ML-r²SCAN+rVV10 gives the (11-20) surface of Rb4EuBr6 [R-3c] a surface energy of 0.24 J m⁻². ML-r²SCAN predicts that AgCaAlF6 [Imma] has a formation enthalpy of -3.36 eV atom⁻¹. ML-HSE gives the (130) facet of orthorhombic SrSiCeTe3 [Cmcm, #63] (from the bulk band edges) an ionization energy of 4.42 eV. ML-r²SCAN gives amorphous Ge55Al31Zr14 oxynitride with 40% N (remark: a learned potential made the glass) a static dielectric constant of 12.0. ML-r²SCAN+rVV10 with HSE06 band edges gives 1L-WSSe (S side down) in contact with NbSe2 (remark: this method failed a lab check) a Schottky barrier to the conduction band of 1.48 eV. ML-r²SCAN+rVV10 gives P6/mmm CoSn(0001) on C2/c Y2GeO5(10-1) (remark: this method failed a lab check) a work of separation of 1.28 J m⁻². ML-r²SCAN gives triclinic lutetium hafnium oxide (Lu4Hf3O12) [P1, #1] a formation enthalpy of -3.84 eV atom⁻¹. ML-r²SCAN predicts that amorphous Ti0.15Si0.62B0.23 (remark: a learned potential made the glass) has a ρ of 4.04 g/cm3.